Surrogate-model predictions

Q: What does ML-estimated r2SCAN give for Mg migration by the vacancy mechanism in SiC (P63mc) (4H, on C's site, paired with a vacancy of C, charge -4)?
A: The migration barrier is 4.31 eV.

Task: estimate the estimated r2SCAN result for Si migration by the vacancy mechanism in Al2O3 (C2/m) (θ-phase, on O's site, paired with a vacancy of O, charge +2).
Answer: migration barrier 2.6 eV

Task: estimate the ML-r2SCAN result for vacancy-assisted diffusion of substitutional indium on beryllium sites in wurtzite BeO (P6_3mc) (3- charge state).
Answer: migration barrier 2.19 eV

Q: What does surrogate HSE06 give for Sb_i diffusion in tetragonal ZrO2 (P4_2/nmc) (5+ charge state)?
A: The migration barrier is 2.77 eV.

Q: What does surrogate r2SCAN give for Ga migration by the vacancy mechanism in Si (Fd-3m) (diamond-cubic, on Si's site, paired with a vacancy of Si, charge -2)?
A: The migration barrier is 1.18 eV.

Q: What does ML-r2SCAN give for F migration by the vacancy mechanism in ZnS (F-43m) (zinc-blende, on S's site, paired with a vacancy of S, charge +1)?
A: The migration barrier is 2.49 eV.

Q: What does ML-estimated HSE06 give for P_i diffusion in wurtzite GaN (P6_3mc) (1+ charge state)?
A: The migration barrier is 1.33 eV.

Q: What does surrogate HSE06 give for Sb migration by the interstitial mechanism in ZnTe (F-43m) (zinc-blende, charge +2)?
A: The migration barrier is 1.06 eV.

Q: What does surrogate HSE06 give for Ba_i diffusion in polar orthorhombic HfO2 (Pca2_1) (2+ charge state)?
A: The migration barrier is 1.94 eV.

Task: estimate the ML-estimated HSE06 result for vacancy-assisted diffusion of substitutional gallium on carbon sites in diamond-cubic C (Fd-3m) (1+ charge state).
Answer: migration barrier 9.56 eV

Q: What does ML-predicted r2SCAN give for Ag_i diffusion in α-quartz GeO2 (P3_121) (2+ charge state)?
A: The migration barrier is 0.33 eV.

Q: What does surrogate r2SCAN give for K_i diffusion in zinc-blende BN (F-43m) (1+ charge state)?
A: The migration barrier is 1.73 eV.

Task: estimate the ML-estimated r2SCAN result for Co_i diffusion in rhombohedral LaAlO3 (R-3c) (1+ charge state).
Answer: migration barrier 2.23 eV

Q: What does ML-estimated r2SCAN give for Ge_i diffusion in fluorite-type CaF2 (Fm-3m) (4+ charge state)?
A: The migration barrier is 2.39 eV.